Rough figures, taken from calculations and perturbed at random

wurtzite AlN, Hf on the Al site paired with Mg replacing an Al atom | approximate HSE06 | charge-conserving binding energy for Hf_Al(0) + Mg_Al(-1) → Hf_Al–Mg_Al(-1): 0.15 eV
β-Ga2O3, C_O-Ge_Ga pair | approximate HSE06 | neutral complex dissociation energy: 1.89 eV
bixbyite Y2O3, complex of substitutional fluorine on the oxygen sublattice and a Ge_Y substitution | approximate HSE06 (remark: some electrons of F_O–Ge_Y(-4) may be the host's own; the host may rearrange around F_O–Ge_Y(-4); some electrons of Ge_Y(-3) may be the host's own) | energy released by the reaction F_O(-1) + Ge_Y(-3) → F_O–Ge_Y(-4): 0.97 eV
zinc-blende InP (F-43m), complex of C replacing a P atom and S replacing a P atom | approximate HSE06 | E_B (neutral): 2.03 eV
monoclinic HfO2, complex of substitutional C on the O sublattice and substitutional Sn on the Hf sublattice | approximate HSE06 | fixed-charge binding energy for C_O(-2) + Sn_Hf(0) → C_O–Sn_Hf(-2): 0.86 eV
In0.5Ga0.5As, with In and Ga in alternate (001) planes (the real alloy is mostly random), complex of a Si atom occupying a Ga site and substitutional Te on the As sublattice | approximate HSE06 | Fermi-level-dependent binding energy at mid-gap: -0.51 eV
silicon, extra Ni atom between lattice sites with substitutional Bi on the Si site as its nearest neighbour | approximate HSE06 | binding energy for all-neutral constituents: -0.37 eV
wurtzite GaN, complex of a single In atom replacing Ga and As on the N sublattice at nearest-neighbour separation | approximate HSE06 | charge-conserving binding energy for As_N(0) + In_Ga(0) → As_N–In_Ga(0): -0.44 eV
InGaZnO4 (P2/m), Mg on Zn's site next to a vacancy of Zn, an ordered alloy | approximate HSE06 (remark: the host may rearrange around Mg_Zn–v_Zn(0); the host may rearrange around v_Zn(0)) | binding energy, neutral complex from neutral partners: -0.05 eV
tetragonal SrTiO3, La on the Sr site next to Na replacing a Sr atom | approximate HSE06 (remark: sensitive to the host's soft mode; the perfect host can distort, which the reference lacks) | pair binding energy for a Fermi level at the conduction band's bottom: -0.46 eV
monoclinic ZrO2, F on O's site next to La on Zr's site | approximate HSE06 | reaction energy gain for F_O(+1) + La_Zr(-1) → F_O–La_Zr(0): 0.42 eV
α-quartz SiO2, Mg_Si-F_i pair | approximate HSE06 (remark: Mg_Si–F_i(-3) may not be converged; Mg_Si–F_i can rearrange into a lower defect; F_i can rearrange into a lower defect) | binding energy (positive if they attract) (Mg_Si(-2) + F_i(-1) → Mg_Si–F_i(-3)): -1.21 eV
rhombohedral LaAlO3, Ca_La substitution paired with Sr in place of one La atom | approximate HSE06 | E_B (neutral): -0.51 eV
HfZrO4 (Pc), nearest-neighbour pair of the Ti-on-Hf substitution and one Al atom in place of a host Zr atom, an ordered alloy | approximate HSE06 | charge-conserving binding energy for Al_Zr(0) + Ti_Hf(0) → Al_Zr–Ti_Hf(0): 0.1 eV
C (Fd-3m), sulfur in place of one carbon atom paired with an extra, interstitial hydrogen atom | approximate HSE06 | pair binding energy (S_C(+1) + H_i(0) → S_C–H_i(+1)): 3.03 eV
bulk 2H-WS2, Re_W-V_S complex | approximate HSE06 (remark: the donor level of Re_W is probably too deep) | reaction energy gain for Re_W(+1) + v_S(0) → Re_W–v_S(+1): 0.2 eV